Estimated by a model fitted to DFT

According to ML-r2SCAN meta-GGA, N migration by the interstitial mechanism in ZrO2 (P21/c) (monoclinic, charge -1) has a migration barrier of 2.01 eV.